ML-r2SCAN+rVV10 gives LiH6SO6F [R3] (remark: without LO-TO splitting) a top zone-centre optical mode of 3395 cm-1.